Task: estimate the ML-HSE06 with spin–orbit coupling result for the junction between ZnxCd1−xSe (x = 0.25) and In0.625Al0.375As0.5625P0.4375 on a (001) InP substrate (remark: this method failed a lab check).
Answer: VBO (Zn0.25Cd0.75Se relative to In0.625Al0.375As0.5625P0.4375) -0.44 eV

Task: estimate the ML-HSE06 with spin–orbit coupling result for the junction between InxGa1−xAs (x = 0.75) and ZnxMg1−xSe (x = 0.625) on a (001) InP substrate (remark: this method failed a lab check).
Answer: VBO (In0.75Ga0.25As relative to Zn0.625Mg0.375Se) 1.18 eV

Q: What does ML-HSE06 with spin–orbit coupling give for the junction between In0.0625Al0.0625Ga0.875Sb and InxGa1−xAs (x = 0.0625) on a (001) InAs0.4375P0.5625 substrate (remark: this method failed a lab check)?
A: The VBO (In0.0625Al0.0625Ga0.875Sb relative to In0.0625Ga0.9375As) is 0.52 eV.

Task: estimate the ML-HSE06 with spin–orbit coupling result for Al0.125Ga0.875As0.5625Sb0.4375/GaAs0.3125P0.6875 on GaAs(001) (remark: this method failed a lab check).
Answer: VBO (Al0.125Ga0.875As0.5625Sb0.4375 relative to GaAs0.3125P0.6875) 0.72 eV

Task: estimate the ML-HSE06 with spin–orbit coupling result for the junction between ZnxCd1−xSe (x = 0.5625) and AlxGa1−xAs (x = 0.5) on a (001) InP substrate (remark: this method failed a lab check).
Answer: VBO (Zn0.5625Cd0.4375Se relative to Al0.5Ga0.5As) -0.76 eV

Q: What does ML-HSE06 with spin–orbit coupling give for the junction between Al0.125Ga0.875As0.125Sb0.875 and AlAs1−xSbx (x = 0.5625) on a (001) InP substrate (remark: this method failed a lab check)?
A: The VBO (Al0.125Ga0.875As0.125Sb0.875 relative to AlAs0.4375Sb0.5625) is 0.72 eV.

Q: What does ML-HSE06 with spin–orbit coupling give for the junction between AlxGa1−xN (x = 0.875) and InxAl1−xN (x = 0.125) on a (10−10) Al0.1875Ga0.8125N substrate (remark: this method failed a lab check)?
A: The VBO (Al0.875Ga0.125N relative to In0.125Al0.875N) is -0.11 eV.

Q: What does ML-HSE06 with spin–orbit coupling give for Si0.03125Ge0.96875/Si0.25Ge0.75 on Si0.15625Ge0.84375(001) (remark: this method failed a lab check)?
A: The VBO (Si0.03125Ge0.96875 relative to Si0.25Ge0.75) is 0.19 eV.

Q: What does ML-HSE06 with spin–orbit coupling give for the junction between InxGa1−xP (x = 0.5) and AlxGa1−xP (x = 0.3125) on a (110) GaAs substrate (remark: this method failed a lab check)?
A: The VBO (In0.5Ga0.5P relative to Al0.3125Ga0.6875P) is 0.04 eV.

Q: What does ML-HSE06 with spin–orbit coupling give for the junction between InxGa1−xAs (x = 0.25) and CdS0.75Se0.125Te0.125 on a (001) InP substrate (remark: this method failed a lab check)?
A: The VBO (In0.25Ga0.75As relative to CdS0.75Se0.125Te0.125) is 0.90 eV.

Task: estimate the ML-HSE06 with spin–orbit coupling result for the junction between AlP and In0.5Al0.5As0.125P0.875 on a (001) GaAs substrate (remark: this method failed a lab check).
Answer: VBO (AlP relative to In0.5Al0.5As0.125P0.875) -0.22 eV

Q: What does ML-HSE06 with spin–orbit coupling give for In0.6875Ga0.3125As/Zn0.375Cd0.625S0.4375Se0.5625 on GaAs(001) (remark: this method failed a lab check)?
A: The VBO (In0.6875Ga0.3125As relative to Zn0.375Cd0.625S0.4375Se0.5625) is 1.18 eV.

Q: What does ML-HSE06 with spin–orbit coupling give for the junction between InxAl1−xP (x = 0.25) and GaAs on a (110) MgS0.9375Te0.0625 substrate (remark: this method failed a lab check)?
A: The VBO (In0.25Al0.75P relative to GaAs) is -0.84 eV.

Q: What does ML-HSE06 with spin–orbit coupling give for the junction between InxGa1−xP (x = 0.4375) and ZnxMg1−xS (x = 0.125) on a (001) GaAs substrate (remark: this method failed a lab check)?
A: The VBO (In0.4375Ga0.5625P relative to Zn0.125Mg0.875S) is 1.93 eV.

Q: What does ML-HSE06 with spin–orbit coupling give for Hg0.375Cd0.625Te/CdTe on MgS(001) (remark: this method failed a lab check)?
A: The VBO (Hg0.375Cd0.625Te relative to CdTe) is 0.21 eV.

Q: What does ML-HSE06 with spin–orbit coupling give for the junction between HgxCd1−xS (x = 0.0625) and In0.75Ga0.25As0.3125P0.6875 on a (001) Al0.75Ga0.25P substrate (remark: this method failed a lab check)?
A: The VBO (Hg0.0625Cd0.9375S relative to In0.75Ga0.25As0.3125P0.6875) is -1.14 eV.

Task: estimate the ML-HSE06 with spin–orbit coupling result for the junction between InAs0.125P0.5625Sb0.3125 and ZnxCd1−xTe (x = 0.0625) on a (001) CdSe0.75Te0.25 substrate (remark: this method failed a lab check).
Answer: VBO (InAs0.125P0.5625Sb0.3125 relative to Zn0.0625Cd0.9375Te) 0.11 eV

Q: What does ML-HSE06 with spin–orbit coupling give for the junction between In0.625Ga0.375As0.9375Sb0.0625 and In0.375Ga0.625As0.25P0.75 on a (110) In0.5Ga0.5P substrate (remark: this method failed a lab check)?
A: The VBO (In0.625Ga0.375As0.9375Sb0.0625 relative to In0.375Ga0.625As0.25P0.75) is 0.71 eV.

Q: What does ML-HSE06 with spin–orbit coupling give for the junction between AlAs and Al0.25Ga0.75As0.875P0.125 on a (110) GaAs substrate (remark: this method failed a lab check)?
A: The VBO (AlAs relative to Al0.25Ga0.75As0.875P0.125) is -0.39 eV.

Q: What does ML-HSE06 with spin–orbit coupling give for the junction between GaAs and In0.5625Al0.125Ga0.3125As0.25Sb0.75 on a (001) InAs substrate (remark: this method failed a lab check)?
A: The VBO (GaAs relative to In0.5625Al0.125Ga0.3125As0.25Sb0.75) is -0.23 eV.

Task: estimate the ML-HSE06 with spin–orbit coupling result for Mg0.25Zn0.75O/In0.25Ga0.75N on GaN(0001) (remark: this method failed a lab check).
Answer: VBO (Mg0.25Zn0.75O relative to In0.25Ga0.75N) -0.37 eV

Task: estimate the ML-HSE06 with spin–orbit coupling result for Si0.71875Ge0.25Sn0.03125/Si0.03125Ge0.96875 on Si(001) (remark: this method failed a lab check).
Answer: VBO (Si0.71875Ge0.25Sn0.03125 relative to Si0.03125Ge0.96875) -0.64 eV

Task: estimate the ML-HSE06 with spin–orbit coupling result for the junction between InAs and In0.6875Al0.3125As0.125P0.875 on a (001) GaAs substrate (remark: this method failed a lab check).
Answer: VBO (InAs relative to In0.6875Al0.3125As0.125P0.875) 0.79 eV

Task: estimate the ML-HSE06 with spin–orbit coupling result for Hg0.6875Zn0.1875Cd0.125S0.0625Te0.9375/Hg0.1875Cd0.8125Te on CdTe(001) (remark: this method failed a lab check).
Answer: VBO (Hg0.6875Zn0.1875Cd0.125S0.0625Te0.9375 relative to Hg0.1875Cd0.8125Te) 0.24 eV

Task: estimate the ML-HSE06 with spin–orbit coupling result for the junction between GaAs and AlxGa1−xAs (x = 0.4375) on a (001) In0.25Al0.75As substrate (remark: this method failed a lab check).
Answer: VBO (GaAs relative to Al0.4375Ga0.5625As) 0.26 eV

Q: What does ML-HSE06 with spin–orbit coupling give for the junction between AlAs1−xSbx (x = 0.5625) and Ge on a (001) Al0.375Ga0.625P substrate (remark: this method failed a lab check)?
A: The VBO (AlAs0.4375Sb0.5625 relative to Ge) is -0.41 eV.

Task: estimate the ML-HSE06 with spin–orbit coupling result for In0.3125Ga0.6875As0.0625Sb0.9375/In0.8125Al0.1875Sb on GaSb(001) (remark: this method failed a lab check).
Answer: VBO (In0.3125Ga0.6875As0.0625Sb0.9375 relative to In0.8125Al0.1875Sb) -0.10 eV

Task: estimate the ML-HSE06 with spin–orbit coupling result for Al0.125Ga0.875Sb/Cd0.8125Mg0.1875Se on Zn0.375Cd0.625Se(001) (remark: this method failed a lab check).
Answer: VBO (Al0.125Ga0.875Sb relative to Cd0.8125Mg0.1875Se) 1.68 eV

Task: estimate the ML-HSE06 with spin–orbit coupling result for the junction between InxGa1−xAs (x = 0.375) and AlxGa1−xAs (x = 0.5) on a (001) InP substrate (remark: this method failed a lab check).
Answer: VBO (In0.375Ga0.625As relative to Al0.5Ga0.5As) 0.15 eV

Task: estimate the ML-HSE06 with spin–orbit coupling result for the junction between AlxGa1−xAs (x = 0.375) and In0.375Al0.25Ga0.375P on a (110) GaAs substrate (remark: this method failed a lab check).
Answer: VBO (Al0.375Ga0.625As relative to In0.375Al0.25Ga0.375P) 0.40 eV

Task: estimate the ML-HSE06 with spin–orbit coupling result for the junction between InxGa1−xP (x = 0.9375) and In0.0625Al0.9375As0.6875P0.3125 on a (001) InP substrate (remark: this method failed a lab check).
Answer: VBO (In0.9375Ga0.0625P relative to In0.0625Al0.9375As0.6875P0.3125) -0.04 eV

Q: What does ML-HSE06 with spin–orbit coupling give for the junction between AlSb and Zn0.1875Cd0.8125Se0.75Te0.25 on a (001) In0.25Ga0.75Sb substrate (remark: this method failed a lab check)?
A: The VBO (AlSb relative to Zn0.1875Cd0.8125Se0.75Te0.25) is 0.77 eV.